These calculated values have been blurred a little, so none is exact

We ran approximate HSE06 on La on Hf's site next to Zr on Hf's site in HfO2 (Pca21) (remark: the host may rearrange around La_Hf–Zr_Hf(+1); the host may rearrange around La_Hf(+1)) and found that its binding energy of the complex for La$_{\mathrm{Hf}}^{+}$ + Zr$_{\mathrm{Hf}}^{0}$ -> (La$_{\mathrm{Hf}}$–Zr$_{\mathrm{Hf}}$)$^{+}$ (energy cost of separating the pair) is 0.06 eV.